compound, space group, system, functional, remark, result
amorphous Si72Al17B11 oxide, -, -, ML-DFT (r2SCAN), a learned potential made the glass, static dielectric constant 4.12
Mo3TlGdLa3O14, "P1, #1", -, ML-DFT (r2SCAN), -, electronic permittivity 5.63
Sr3As4, Fdd2, C on As's site, ML-r²SCAN+rVV10 with HSE06 band edges, further charges may be stable, transition level above valence band (0/-1) 0.98 eV
In0.5Ga0.5P/AlAs on GaP(001), -, -, ML-HSE06 + spin-orbit coupling, this method failed a lab check, electron barrier from the first layer into the second -0.34 eV
double-layer V2AgS4, -, -, ML-r²SCAN+rVV10, this method failed a lab check, work of separation 0.438 J/m²
In2GeS4, Pnma, -, ML-hybrid DFT (HSE06), -, electronic permittivity 7.53
AgYTe2(001) (P-421m) deposited on Ge(110) (Fd-3m), -, -, ML-r²SCAN+rVV10, this method failed a lab check, work of separation 0.83 J/m²
Ge, I4/mmm, dilute In solute, ML-DFT (r2SCAN), -, heat of solution from its element 0.73 eV